These calculated values have been blurred a little, so none is exact

{"compound": "baddeleyite-type HfO2", "system": "sulfur replacing oxygen paired with yttrium replacing hafnium", "method": "approximate DFT-HSE06", "remark": "the host may rearrange around S_O–Y_Hf(+5); S_O–Y_Hf(+5) may not be converged; a level of S_O–Y_Hf may be missing", "(5+/3+) charge transition level above the VBM [eV]": 1.61}